AgCo$_{2}$(Ge$_{2}$O$_{7}$)$_{2}$ (P-1), absolute temperature 300 K; ML-r²SCAN; lattice thermal conductivity at a crystallite size of 100 nm: 4 W m-1 K-1
Sr2SiO4 (Pbam), at 300 K; ML-r²SCAN; lattice thermal conductivity at a crystallite size of 100 nm: 3.5 W m-1 K-1
ordered Hf$_{0.5}$Ti$_{0.5}$S$_{2}$ (P2/m), absolute temperature 300 K; ML-r²SCAN+rVV10; lattice thermal conductivity at a crystallite size of 100 nm: 2.4 W m-1 K-1
V$_{2}$In$_{4}$Mo$_{3}$O$_{20}$ (P-1), absolute temperature 300 K; ML-r²SCAN; lattice thermal conductivity at a crystallite size of 100 nm: 1.3 W m-1 K-1